Estimates, from a fitted model

# ML-estimated enthalpy of formation [eV/atom]; ML-estimated volume per atom [Å³]
hexagonal PPt (P6_3/mmc) is -0.55, 15.48
orthorhombic potassium europium silver fluoride K5EuAg2F10 (Pnma) is -2.85, 17.30
iron aluminum oxide Fe2.547Al0.283O4 is -1.87, 10.23
Ce3Hg3Te2Br11 is -1.48, 32.8
gadolinium oxide Gd2O is -2.11, 21.0
Ag2TeO4 (silver tellurate) is -0.75, 14.01
Li7PS6 is -1.28, 17.34
CeSc is -0.09, 29.2
mercury boride Hg2B6 is 0.14, 11.07
P-3m1 KPt is -0.13, 29.6
ruthenium rhodium bromide Ru3RhBr12 is -0.48, 27.2
lanthanum zirconium fluoride LaZrF7 is -4.18, 15.94
ordered Na0.5Rb0.5F is -2.92, 17.37
zirconium aluminum oxide Zr2Al2O7 is -3.62, 10.59
rubidium mercury bromide RbHgBr3 is -1.19, 34.9
monoclinic Li3SbH6 (C2/c) is -0.19, 11.76
PtC (platinum carbide) is 0.29, 11.67
Hf-Ir compound HfIr is -0.98, 17.24
LiFeH2CO5 is -1.57, 9.28
cerium oxide Ce4O3 is -2.70, 19.25
sodium germanide Na13Ge4 is -0.18, 27.4
calcium niobium silicide Ca13.3Nb0.7Si19 is -0.46, 22.2
RuGe7 is -0.08, 18.18
Cs5Y2EuNa2Cl15 is -2.52, 32.1
Ba3Cd2Cl6I4 is -2.02, 32.4
SnTe2 is -0.21, 31.5
Al-Cd compound Al8Cd41 is 0.01, 21.0
GeTeO4 is -1.50, 14.07
magnesium phosphide Mg3P is -0.45, 20.7
Cu16SnGe5Te16 is -0.15, 23.6
SiW3 is -0.13, 14.74
SbO is -1.20, 18.10